ML estimates for known or invented materials (not calculations).

1. tetragonal Sr2Cu3GaSn4 (P-4m2, no. 115): ML-DFT-r2SCAN D_calc 6.65 g/cm³